{"formula": "TiVO₄", "sg": "Cmmm", "xc": "ML-HSE06", "estimated least direct gap [eV]": 2.39}